Neural-network predictions for possibly hypothetical materials (not first-principles results)

Formula	Space group	Functional	Result
PtZnCu$_2$Se$_2$S$_2$	C2	ML-r2SCANh	ε$_{inf}$ 11
GaC$_3$H$_7$S$_2$	P$\bar{1}$	ML-HSE06	ε$_{inf}$ 3.0
NdPO4	P21/c	ML-r2SCAN	ε$_{inf}$ 3.3
Fe$_4$Al$_3$F$_{21}$	Amm2	ML-r2SCAN+U and HSE06	ε$_{inf}$ 2.2
Ca2Ti3O8	C2/m	ML-HSE06	ε$_{inf}$ 4.1
ZnSeF$_6$	P$\bar{3}$1c	ML-r2SCAN and r2SCAN+rVV10	ε$_{inf}$ 2.8
SbSAt	Pnma	ML-r2SCAN and r2SCAN+rVV10	ε$_{inf}$ 11
CsBiTeS	P21/c	ML-HSE06	ε$_{inf}$ 7.7
InMg$_6$LiS$_8$	Fm$\bar{3}$m	ML-HSE06	ε$_{inf}$ 5.2
CaSO$_4$	R3m	ML-HSE06	ε$_{inf}$ 2.3
Na4V3As3O16	Pmn21	ML-HSE06	ε$_{inf}$ 3.2
MnTiV4O14	R-3	ML-HSE06	ε$_{inf}$ 4.5
GeB3	Imma	ML-r2SCAN	electronic contribution to the dielectric constant from r2SCAN 10
C3H6KNO5	P21/c	ML-HSE06	ε$_{inf}$ 2.3
PdSeO$_3$	P2$_1$/m	ML-r2SCAN	electronic contribution to the dielectric constant from r2SCAN 4.7
Bi$_3$VNb$_2$O$_{12}$	P4bm	ML-r2SCAN	ε$_{inf}$ 6.1
Ga$_8$CoZn$_3$O$_{16}$	P$\bar{4}$m2	ML-r2SCAN+U and HSE06	ε$_{inf}$ 3.7
Y14Ti12O45	P-3	ML-r2SCANh	ε$_{inf}$ 4.9
Re$_2$CeBa$_3$N$_8$	P$\bar{3}$m1	ML-HSE06	ε$_{inf}$ 6.1
La3Cu3Ni2BP2O16	P21/m	ML-HSE06	ε$_{inf}$ 3.8
Sr4Mg3Hg3S10	P21/c	ML-r2SCAN	electronic contribution to the dielectric constant from r2SCAN 5.2
K$_2$S$_2$O$_7$	C2/c	ML-r2SCAN	ε$_{inf}$ 2.2
YGeF$_7$	P2$_1$/c	ML-HSE06	ε$_{inf}$ 2.1
CaSr$_2$P$_2$	Ibam	ML-HSE06	ε$_{inf}$ 6.6
MoO$_5$W	P$\bar{1}$	ML-HSE06	ε$_{inf}$ 8
Ba$_3$Cr$_3$SbMoO$_{13}$	P6$_3$/mmc	ML-r2SCAN	electronic contribution to the dielectric constant from r2SCAN 5.0
Bi$_4$Cu$_2$Co$_2$Nb$_2$ScLa	P1	ML-r2SCAN	electronic contribution to the dielectric constant from r2SCAN 24
Ca1 Pa1 Rb2 Se4	#10	ML-r2SCAN and r2SCAN+rVV10	ε$_{inf}$ 4.7
Sn2MnF6	P-1	ML-HSE06	ε$_{inf}$ 3.0
ScLaO$_3$	R$\bar{3}$c	ML-r2SCANh	ε$_{inf}$ 4.4
In$_2$SeSCl$_2$O$_6$	P2$_1$/c	ML-r2SCAN and r2SCAN+rVV10	ε$_{inf}$ 3.3
Nd$_4$K$_5$Si$_4$O$_{16}$F	I$\bar{4}$	ML-HSE06	ε$_{inf}$ 3.0